# A fitted model's guesses for real and hypothetical materials (not simulated directly)

ML-r2SCAN with HSE06's shift run on Y–Zr–O glass (27.7 at.% Y, 10.2 at.% Zr and 62 at.% O) (remark: a learned potential made the glass; this method failed a lab check) finished: predicted Tauc gap = 5.28 eV
ML-r²SCAN run on BaMg5Mn2ZnTe5Se4 in P-1, temperature: 300 finished: mean lattice thermal conductivity with one isotope of each element at 300 K by the Boltzmann equation in r2SCAN = 1.04 W/(m K)
ML-HSE06 run on Ba2Y(BO3)2I in P21/m finished: electronic permittivity = 3.20
an ML model of a learned potential run on Al–Mg–Si–O glass (25.4 at.% Al, 8 at.% Mg, 6.8 at.% Si and 59.8 at.% O) finished: density = 2.77 g/cm³
ML-r2SCAN with HSE06 band edges run on Mg2CaZnTe4 in I-42m, Mg on Zn's site, in the growth that favours it most (remark: further charges may be stable) finished: formation energy with Fermi level in mid gap = -0.06 eV
ML-r²SCAN run on Sn–Ge–O glass (27.7 at.% Sn, 5.7 at.% Ge and 66.7 at.% O) (remark: a learned potential made the glass) finished: static dielectric constant = 13.9
ML-r²SCAN run on LaBeAl6TeAs7 in P1, (1-10) surface finished: ionization energy = 5.23 eV
ML-r²SCAN run on Al3Ca on amorphous HfSiO4 (remark: a learned potential made the glass) finished: unrelaxed work of separation = 1.68 J/m²
ML-r2SCAN+rVV10 run on SnO monolayer on a Cu (100) electrode finished: unrelaxed work of separation = 1.24 J/m²
ML-r²SCAN run on SrAg2Sb2 in P4/nmm finished: shear modulus = 16.0 GPa
ML-r2SCAN+U run on CuNiO2 in P63/mmc finished: energy of formation = -0.95 eV/atom
ML-r²SCAN run on Ca6BiRh3 in Pnnm finished: bulk modulus = 44.3 GPa
ML-r²SCAN run on LiMgCl3 in C2/m finished: hole mass = 2.84 m_e
ML-r2SCAN with HSE06 band edges run on H-terminated diamond (100)–TiTe interface (remark: this method failed a lab check) finished: electron barrier = 4.89 eV
ML-r²SCAN run on Sc2Rh5SiIn2 in P4/mbm finished: plasma frequency = 3.26 eV
ML-r2SCAN+rVV10 run on CdGaAsSe (11-20) in R3m, from the bulk band edges finished: ionization energy = 5.38 eV